Values estimated by a neural network

* Sc2MgTe4 (R-3m): ML-r²SCAN and r²SCAN+rVV10 high-frequency dielectric constant ε∞ 8.9
* Pu2LiK3S6 (C2/m, #12): ML-r²SCAN+rVV10 ΔHf -1.73 eV per atom
* CuKPO4(001) (Pbca, #61), from the bulk band edges: ML-HSE VBM depth below vacuum 6.70 eV
* Ti2SiO6 (P-1, #2), oxygen vacancy diffusion, ion charge: -2, path: the easiest: ML-HSE06 on a learned potential's paths diffusion barrier 0.76 eV
* K4SO5(100) (P4_2/mnm, #136): ML-r²SCAN VBM depth below vacuum 2.98 eV
* cubic CdSe(100)/NdGa2(10-12): ML-r²SCAN+rVV10 (remark: this method failed a lab check) ideal work of separation 2.00 J/m2
* amorphous Ga77Al23 oxynitride with 17% N: ML-r²SCAN (remark: a learned potential made the glass) predicted electronic band gap taking tail states into account 2.70 eV
* Mg2SiSnSb3P (P-1, #2), oxygen atom occupying a phosphorus lattice site (OP): ML-HSE (remark: further charges may be stable) charge-state transition level (0/-) referenced to the VBM 0.42 eV
* GeSbTeS glass (atomic ratio Ge:Sb:Te:S = 8:12:63:17): ML-r²SCAN+D3 (remark: a learned potential made the glass) ΔE_form 0.00 eV per atom
* Sn4Pd3 (R-3m, #166), Pd–Sn exchange defect, charge: 0: ML-r²SCAN E_f (close antisite pair) 1.67 eV
* Ge–Sr–O glass (29.3 at.% Ge, 6 at.% Sr and 64.7 at.% O): ML-r²SCAN (remark: a learned potential made the glass) predicted electronic band gap taking tail states into account 3.47 eV
* In0.1875Al0.6875Ga0.125P/In0.3125Al0.6875P0.875Sb0.125 interface (substrate: GaP(001)): ML-HSE06 with spin–orbit coupling (remark: this method failed a lab check) CBM of In0.3125Al0.6875P0.875Sb0.125 relative to In0.1875Al0.6875Ga0.125P -0.12 eV
* Pd(001) on GaN(11−20) (wurtzite structure): ML-r²SCAN+rVV10 with HSE06 band edges electron Schottky barrier 1.63 eV
* amorphous Sr44Si43Ti13 oxynitride with 33% N: an ML model of a learned potential density 3.71 g/cm³
* amorphous Si52La44Mg4 oxide: ML-r²SCAN (remark: a learned potential made the glass) ΔE_form -3.32 eV per atom
* In (I4/mmm, #139), single copper impurity atom: ML-r²SCAN E_sol relative to the pure solute element 0.77 eV
* CaZr(PO4)2 (I-4m2): ML-DD-RSH-CAM predicted band gap 8.09 eV
* KNa2P (Fm-3m), temperature: 300: ML-r²SCAN isotopically pure average lattice thermal conductivity at 300 K (r2SCAN, BTE) 1.40 W m⁻¹ K⁻¹
* NbTaGa (I4mm, #107): ML-r²SCAN ΔHf -0.22 eV per atom
* bilayer Nb2PbTe4: ML-r²SCAN+rVV10 (remark: this method failed a lab check) W_sep 0.368 J/m2
* Ti–W–Si–Ta–O glass (22.86 at.% Ti, 4.44 at.% W, 3.81 at.% Si, 0.63 at.% Ta and 68.25 at.% O): ML-r²SCAN+rVV10 (remark: a learned potential made the glass) Young's modulus E 89 GPa
* GaBiSe3(02-21) (R3m, #160): ML-r²SCAN COOH adsorption energy (r2SCAN) -0.16 eV
* Ta4InN3 (P63/mmc): ML-r²SCAN+rVV10 predicted band gap 0.00 eV
* Au16Pd3Ag2Zn3(20-1) (C2, #5): ML-r²SCAN workfunction 4.95 eV
* Ac3RbGeTe3 (R3m, #160): ML-r²SCAN+rVV10 predicted band gap 0.36 eV
* Cr3C(010)/AlP(110): ML-r²SCAN+rVV10 with HSE06 band edges (remark: this method failed a lab check) electron Schottky barrier 0.64 eV
* Sc3Zr5 (Im-3m): ML-r²SCAN ħω_p 3.91 eV
* TiNa8P4 (Fd-3m, #227): ML-r²SCAN (remark: without LO-TO splitting) highest optical phonon frequency at Γ 373 cm⁻¹
* Ba2Zn3In5 (P-4m2), (112) surface: an ML model of the study of adsorption in HSE06+D4 (starting from r²SCAN's structures) CO adsorption energy (HSE06+D4) -0.64 eV
* Ir (Fm-3m, #225), single oxygen impurity atom: ML-r²SCAN E_sol relative to the pure solute element 1.88 eV
* InAsP (P content 18.75%)/GaAsSb (Sb content 93.75%) interface (substrate: InP0.3125Sb0.6875(001)): ML-HSE06 with spin–orbit coupling (remark: this method failed a lab check) CBM of GaAs0.0625Sb0.9375 relative to InAs0.8125P0.1875 0.56 eV
* stack of two NaB(OLi)4 monolayers: ML-r²SCAN+rVV10 (remark: this method failed a lab check) W_sep 0.363 J/m2